Q: What does ML-r2SCAN give for AlAg2BSe4 in No. 82 (remark: without LO-TO splitting)?
A: The highest optical phonon frequency at Γ is 521 cm^-1.